crystal, method, remark, formation energy [eV/atom]
amorphous Sn57Ga25Al18 oxide, ML-r2SCAN+rVV10, a learned potential made the glass, -2.03
amorphous As50In15Se35, ML-r2SCAN+rVV10, a learned potential made the glass, -0.14
Si0.65Zr0.35O0.918N0.721 glass, ML-r2SCAN+rVV10, a learned potential made the glass, -2.28
Si6B16C56N22 glass (2.987 g/cm3), ML-r2SCAN+rVV10, a learned potential made the glass, 0.07